compound  space group  method  shear modulus [GPa]
Y₄C₂TeSe  P6̄m2, #187  ML-r2SCAN  65
Li₂CrVS₄  C2/m, #12  ML-r2SCAN+D4  43.6